Machine-learning estimates, not calculations

Calculations on the arsenic–nitrogen complex (As_Hf–N_O) in polar orthorhombic HfO2 in Pca2_1 with surrogate HSE06 (remark: shallow levels aren't counted) yield a (0/+2) transition level above the valence band of 1.78 eV.